silicon zirconium niobium oxide glass (Si0.79Zr0.14Nb0.07O2.035) by ML-r²SCAN+rVV10 (remark: a learned potential made the glass) -> Young's modulus 64 GPa